Surrogate-model predictions

4H-SiC, Ni interstitial beside S at a C site; surrogate HSE06 (remark: shallow levels aren't counted); CBM-referenced depth of ε(0/-1) 0.05 eV